Estimated by a model fitted to DFT

- β-Si3N4, Ag on Si's site next to Ga on N's site: ML-estimated HSE06 (remark: shallow levels aren't counted) energy of the -1/-2 transition below the conduction band bottom 2.31 eV
- α-Al2O3, P in place of one O atom beside a N atom occupying an O site: surrogate HSE06 (remark: shallow levels aren't counted) ε(-1/-2) measured down from the conduction band edge 3.77 eV
- diamond, nearest-neighbour pair of the Mo_C substitutional defect and a single Bi atom replacing C: ML-estimated HSE06 (remark: shallow levels aren't counted) +1/0 level below the conduction band minimum 2 eV
- tetragonal SrTiO3 in I4/mcm, C-on-Sr substitution as a nearest neighbour of C on the Ti sublattice: ML-HSE06 (remark: shallow levels aren't counted) CBM-referenced depth of ε(0/-2) 0.3 eV
- wurtzite ZnO, complex of a H atom at an interstitial site and an extra, interstitial Mn atom: ML-estimated HSE06 (remark: shallow levels aren't counted) CBM-referenced depth of ε(+3/+2) 1.54 eV
- α-SnO, nearest-neighbor pair of zirconium on the tin site and a beryllium atom occupying a tin site: surrogate HSE06 (remark: shallow levels aren't counted) 0/-1 transition level relative to the CBM (downward) 0.08 eV
- diamond cubic Si in Fd-3m, Sn on Si's site next to interstitial Mn: ML-HSE06 (remark: shallow levels aren't counted) ε(+2/+1) measured down from the conduction band edge 0.8 eV